A fitted model's guesses for real and hypothetical materials (not first-principles results):

ML-r2SCAN run on Hf4GeC3 (I-4), (110) surface finished: adsorption energy of F by r2SCAN = -2.48 eV
ML-RPBE run on La4CoCu3 (P4/mmm), (110) surface finished: adsorption energy of N by RPBE = -1.36 eV
ML-RPBE run on FePt3Zn (C2/c), (31-1) surface finished: adsorption energy of NH2 by RPBE = 0.10 eV
an ML model of the study of adsorption in HSE06 (starting from r2SCAN's structures) run on Zr5Mn2Nb4Rh4O7 (R-3m), (0001) surface finished: adsorption energy of NH3 by HSE06 = -1.15 eV
ML-r2SCAN run on Ba3SrIr (11-2) (Cc, #9) finished: adsorption energy of H by r2SCAN = -0.72 eV
ML-r2SCAN run on Ca3Ta8Mo6AsW2 (10-1) (P2/m, #10) finished: adsorption energy of H2O by r2SCAN = -0.86 eV
an ML model of the study of adsorption in HSE06+D4 (starting from r2SCAN's structures) run on Cu5InP (001) (P4/mmm, #123) finished: adsorption energy of OH by HSE06+D4 = -0.05 eV
ML-RPBE run on SnV11S16 (001) (P2/m, #10) finished: adsorption energy of OH by RPBE = 0.33 eV
ML-RPBE run on Pt3Cu21Sn2Zn10 (001) (P4/mmm, #123) finished: adsorption energy of N by RPBE = 1.48 eV
ML-RPBE run on CaAuSn2 (130) (Cmcm, #63) finished: adsorption energy of N by RPBE = 0.72 eV
an ML model of the study of adsorption in HSE06+D4 (starting from r2SCAN+rVV10's structures) run on MnHg3 (114) (I4/mmm, #139) finished: adsorption energy of CO by HSE06+D4 = -0.62 eV
an ML model of the study of adsorption in HSE06+D4 (starting from r2SCAN's structures) run on Nb3Co2Au3 (P2/m), (001) surface finished: adsorption energy of F by HSE06+D4 = 0.55 eV